Neural-network predictions for materials that may not exist (not calculations)

Calculations on monoclinic C₄H₁₂N₂HgO₆S₂ [P2₁/c] with ML-r2SCAN+rVV10 yield a shear modulus of 8.8 GPa. With ML-r2SCAN+rVV10, we obtain for amorphous B₅₆C₁₉H₁₉N₆ (1.770 g/cc) (remark: a learned potential made the glass) a Young's modulus of 149 GPa. With ML-r2SCAN+rVV10 with HSE06 band edges, we obtain for Cu(001) on ZrO2(110) (polar orthorhombic hafnia structure) an electron barrier of 2.14 eV. With ML-r²SCAN, we obtain for Pb₃V on top of amorphous Al₂O₃ (remark: a learned potential made the glass) a unrelaxed work of separation of 0.31 J/m². Calculations on rhombohedral HgIn₂Se₂ [R-3m] with ML-r2SCANh yield an electronic permittivity of 7.31. Calculations on amorphous Te₆₂As₂₄Ga₁₁Si₃ with ML-HSE06 (remark: a learned potential made the glass) yield a predicted gap without tail states of 1.37 eV. Calculations on monoclinic YPH₂ [C2/c] with ML-r²SCAN yield an electron effective mass of 0.43 electron masses. With ML-r²SCAN, we obtain for Rb2KNpCl6 [P21/c] a mean lattice thermal conductivity with one isotope of each element at 300 K by the Boltzmann equation in r2SCAN of 0.47 W/(m K). Calculations on amorphous P₀.₅₈La₀.₄₂O₁.₀₂N₀.₇₁ with ML-r2SCAN+rVV10 (remark: a learned potential made the glass) yield a Young's modulus of 84 GPa. With ML-r2SCAN with HSE06 band edges, we obtain for interstitial F in BaZrF6 [R-3] (remark: further charges may be stable) a transition level above valence band (+1/0) of 1.25 eV. With ML-RPBE, we obtain for cubic Zr₆Ru₇Al₁₆(111) surface [Fm-3m] an adsorption energy of N by RPBE of -2.28 eV. With ML-r2SCAN+rVV10, we obtain for Cu(001) on Y₂Si₂O₇(111) (remark: this method failed a lab check) a work of separation of 0.89 J/m².